These calculated values have been blurred a little, so none is exact.

The approximate PBE0 data give the binding energy (positive if they attract) (Y_Al(0) + O_i(-2) → Y_Al–O_i(-2)) for Y on Al's site next to interstitial O in α-Al2O3 (R-3c) (remark: Y_Al–O_i(-2) is lower with its parts further apart) as 1.1 eV.
Property: transition level below conduction band (+1/0); system: the In_Hf–Si_Hf pair in monoclinic hafnium oxide (remark: the host may rearrange around In_Hf–Si_Hf(+1)); approximate HSE06 value: 4.9 eV.
At the approximate HSE06 level, the transition level below conduction band (0/-1) for the C_O–La_Zr pair in monoclinic ordered Hf0.5Zr0.5O2 (No. 7, long-range-ordered alloy) is about 2.32 eV.
Next is Be in Mo at 900 K, where approximate r²SCAN puts the free energy of segregation to grain boundaries at -1.43 eV.
The short answer is that the approximate r²SCAN+rVV10 with HSE06 band edges electron barrier for I4/mmm Hf3Te2(001) on P42/mmc PtS(110) (remark: this method failed a lab check: a barrier's change between two metals on one substrate) is about 1.4 eV.
Going by approximate r²SCAN, the segregation energy at the deepest site for W with Te in solid solution (650 K) should be about -2.59 eV.
